Machine-learning estimates for materials that may not exist (not simulated directly):

ML-r2SCAN with HSE06 band edges predicts that F_{O} in GdRhO3 (No. 62) (remark: further charges may be stable) has a transition level above valence band (+1/0) of 1.81 eV.
ML-r2SCAN+rVV10 with HSE06 band edges predicts that an orthorhombic V2B3(010) contact to monoclinic TaON(100) (remark: this method failed a lab check) has an electron barrier of 0.47 eV.
ML-r²SCAN predicts that the (0001) facet of Sm3BiO6 (No. 148) (from the bulk band edges) (remark: 4f levels left out) has an ionization energy of 3.71 eV.
ML-r2SCAN+rVV10 gives a-Si0.39Ge0.32Hf0.29O2 (remark: a learned potential made the glass) a density of 4.53 g/cm³.
ML-r2SCANh gives Li2CaTe2 (No. 164) an electronic permittivity of 5.01.
ML-r²SCAN gives the (100) surface of Zr3VO (Pm-3m) a work function of 3.29 eV.
ML-r²SCAN gives La4NiSb5 (No. 129) a shear modulus of 29.4 GPa.
ML-r2SCAN+rVV10 gives C10F14Pb8O4S2 (No. 13) a mean electron mass of 1.94 m_e.
ML-PBEsol gives Ca4RhCu (C2/c) a shear modulus of 13.8 GPa.
ML-r²SCAN predicts that ZrTi2In4 (No. 139) has a plasma frequency of 2.71 eV.
ML-r²SCAN predicts that amorphous SiO2/HfO2 with an oxide layer of 50% Ba and 50% In (remark: a learned potential made the glass; this method failed a lab check; the HfO2 is largely crystalline) has a threshold shift of -0.909 V.
ML-r²SCAN predicts that the LaNi3/Si(111) contact, with Zr segregation has an interface energy of -1.01 J/m².
ML-r2SCAN+rVV10 gives a-Nb0.95Si0.05OxNy (N/(N+O) = 0.41) (remark: a learned potential made the glass) a formation energy of -2.13 eV/atom.
ML-HSE06 predicts that F_{O} in CaAu2O4 (No. 88) (remark: further charges may be stable) has a transition level above valence band (0/-1) of 2.73 eV.
ML-r2SCAN with HSE06's shift predicts that a-Sc0.66Y0.17Si0.17OxNy (N/(N+O) = 0.32) (remark: a learned potential made the glass; this method failed a lab check) has an estimated Tauc gap of 3.86 eV.
ML-r2SCAN+rVV10 gives Zr(0001)/polar orthorhombic hafnia-structured ZrO2(110) (remark: this method failed a lab check) a work of separation of 2.39 J/m².